Estimated by a model fitted to DFT

crystal & method & remark & work of separation [J/m²] \\
\hline
cubic CoSi$_2$(110) on an orthorhombic ScSi(111) substrate & estimated r2SCAN+rVV10 & - & 2.77 \\
Cu$_3$Au(111) on a B-type pentoxide-structured Nb$_2$O$_5$(100) substrate & estimated r2SCAN+rVV10 & this method failed a lab check: a work of adhesion's change between two substrates & 1.2 \\
oP$_{10}$-CrB$_4$(100) on a cubic TaC(100) substrate & estimated r2SCAN+rVV10 & - & 3.46 \\
tetragonal Cu$_2$S(101) on a chalcopyrite MgGeP$_2$(001) substrate & estimated r2SCAN+rVV10 & - & 0.92 \\